Calculated results with some random noise added

[approximate HSE06] monoclinic HfO2, Sr_Hf–Ta_Hf center (remark: the host may rearrange around Sr_Hf–Ta_Hf(+2); the host may rearrange around Sr_Hf–Ta_Hf(+1)): trap level Et − Ev (+2/+1) = 0.6 eV
[approximate HSE06] alpha-quartz O2Si [No. 154], Hf_Si–Mg_Si center (remark: the host may rearrange around Hf_Si–Mg_Si(0); the host may rearrange around Mg_Si(+1); a lower state of Mg_Si(+1) may be missing): binding energy Eb for Fermi level at the valence band maximum (energy released on pairing) = 0.94 eV